Estimates for ideal, clean interfaces

compound	theory	remark	result
nickel monoaluminide (110)/Sr$_2$Nb$_5$O$_9$(001) interface	ML-r²SCAN+rVV10	-	ideal work of separation (W$_{sep}$) 1.55 J/m^2
IrGe(001)/Cu$_3$Sn(100) interface	ML-r²SCAN+rVV10	-	ideal work of separation (W$_{sep}$) 2.45 J/m^2
palladium silicide (11$\bar{2}$1)/LaZn$_5$(0001) interface	ML-r²SCAN+rVV10	-	ideal work of separation (W$_{sep}$) 2.77 J/m^2
zinc fluoride (110) covered by antimony(0001)	ML-r²SCAN+rVV10	this method failed a lab check: a work of adhesion's change between two substrates	separation work 0.33 J/m^2
lithium antimonide (110)/cubic carbon(111) interface	ML-r²SCAN+rVV10	-	ideal work of separation (W$_{sep}$) 2.53 J/m^2
Mn$_5$Ge$_3$(10$\bar{1}$0)/SrMg(100) interface	ML-r²SCAN+rVV10	-	ideal work of separation (W$_{sep}$) 2.01 J/m^2
Ti$_3$AlC(111)/sodium arsenide (10$\bar{1}$0) interface	ML-r²SCAN+rVV10	this method failed a lab check: work of separation	ideal work of separation (W$_{sep}$) 1.27 J/m^2
thallium(0001)/scandium trialuminide (100) interface	ML-r²SCAN+rVV10	-	ideal work of separation (W$_{sep}$) 1.28 J/m^2
PdGa(100)/Ca$_4$Bi$_2$O(001) interface	ML-r²SCAN+rVV10	this method failed a lab check: work of separation	ideal work of separation (W$_{sep}$) 1.53 J/m^2
P63/mmc Ti(0001) on Cmc21 Rb2Se3(110)	ML-r²SCAN+rVV10	this method failed a lab check: work of separation	ideal work of separation (W$_{sep}$) 2.21 J/m^2
P-6m2 WC(10-10) on P42/mnm ZnF2(100)	ML-r²SCAN+rVV10	this method failed a lab check: work of separation	ideal work of separation (W$_{sep}$) 0.54 J/m^2
tetragonal barium titanate (210)/germanium(110) interface	ML-r²SCAN+rVV10	-	ideal work of separation (W$_{sep}$) 0.92 J/m^2